Machine-learning estimates, not calculations

[surrogate r²SCAN+rVV10] ZrTe2(0001) [P-3m1]/Cd(10-10) [P6_3/mmc]: ideal work of separation = 0.6 J m-2
[surrogate r²SCAN+rVV10] PtSi(101) [Pnma]/CaAgAs(10-10) [P-62m] (remark: this method failed a lab check: work of separation): ideal work of separation = 2.1 J m-2
[surrogate r²SCAN+rVV10] Nb(110) bonded to orthorhombic perovskite-structured LaGaO3(100) (remark: this method failed a lab check: a work of adhesion's change between two substrates): ideal work of separation = 2.6 J m-2
[surrogate r²SCAN+rVV10] Ni2In3(01-11) [P-3m1]/NiAl(110) [Pm-3m]: ideal work of separation = 2.3 J m-2
[surrogate r²SCAN+rVV10] TiSi(110) [Pnma]/SrO2(001) [I4/mmm] (remark: this method failed a lab check: work of separation): ideal work of separation = 3.6 J m-2
[surrogate r²SCAN+rVV10] Im-3m Nb(110) on Fddd BaAu2P4(111) (remark: this method failed a lab check: work of separation): ideal work of separation = 2.5 J m-2
[surrogate r²SCAN+rVV10] TiSi2(010) [Fddd]/V2AlC(0001) [P6_3/mmc]: ideal work of separation = 4.9 J m-2
[surrogate r²SCAN+rVV10] Pm-3m CuAu3(100) on P63/mmc Cd(10-11): ideal work of separation = 2.4 J m-2
[surrogate r²SCAN+rVV10] CoSi(110) [P2_13]/Pd(110) [Fm-3m]: ideal work of separation = 4 J m-2
[surrogate r²SCAN+rVV10] I-42m V3S(101) on P63/mmc Na3Sb(10-10) (remark: this method failed a lab check: work of separation): ideal work of separation = 1.1 J m-2
[surrogate r²SCAN+rVV10] Nb5Ge3(101) [I4/mcm]/Ag(111) [Fm-3m]: ideal work of separation = 2.4 J m-2
[surrogate r²SCAN+rVV10] Fm-3m Au(111) on Fd-3m Si(100) (remark: this method failed a lab check: work of separation): ideal work of separation = 2.4 J m-2